These calculated values have been blurred a little, so none is exact.

Property: transition level above valence band (+2/+1); system: fluorine replacing oxygen paired with an oxygen vacancy in ordered Hf0.5Zr0.5O2 (Pc, #7, alloy in an ordered configuration); approximate r2SCAN value: about 3.06 eV.
Q: What is the approximate HSE06 transition level above valence band (+2/+1) for chlorine replacing carbon in 4H-SiC? A: about 1.81 eV.
Within approximate PBE0, the transition level above valence band (0/-1) for fluorine replacing oxygen paired with a hafnium vacancy in m-HfO2 (remark: the host may rearrange around F_O–v_Hf(0); the host may rearrange around F_O–v_Hf(-1)) comes to 2.43 eV.
Next is aluminum replacing silicon in zircon-type ZrSiO4, where approximate r2SCAN puts the transition level above valence band (0/-1) at about 0.25 eV.
Using approximate HSE06, we find that the transition level above valence band (-2/-4) for C on O's site next to Si on Hf's site in HfO2 (Pca21) (remark: some electrons of C_O–Si_Hf(-4) may be the host's own) is about 5.4 eV.
If approximate r2SCAN is used for B on Be's site next to a vacancy of Be in wurtzite BeO (P63mc), the resulting transition level above valence band (+2/+1) is -0.3 eV.
